Compound	Symmetry	Functional	Vibrational Helmholtz energy A_vib at 200 K [meV per atom]
Ba2NiB6O12	R-3	ML-r²SCAN+U	99
W3Ge10	P63/mmc, no. 194	ML-DFT-r2SCAN	10
InTiSbO6	P42nm, no. 102	ML-DFT-r2SCAN	62
La2Sc3Ti3	P-3m1, no. 164	ML-DFT-r2SCAN	-3
K2UMnBF11	C2/c, no. 15	ML-r²SCAN+U	34
Sn4Rh3	I-43d	ML-DFT-r2SCAN	-6
Ba5Al9	R-3m, no. 166	ML-DFT-r2SCAN	1
Y2RuZn	P4/mmm, no. 123	ML-DFT-r2SCAN	-6